The tabulated ML-estimated static relative permittivity of DyZrNbO6 is 31.1. At room temperature, Ba6Yb2Sn4Ir2O21 has an ML-estimated static dielectric constant of 18.7. Meanwhile, the ML-estimated static relative permittivity of CuNiH3ClO3 is 5.9. Yes — the room-temperature ML-estimated static dielectric constant of Tl3B10BrO20 is 8.1.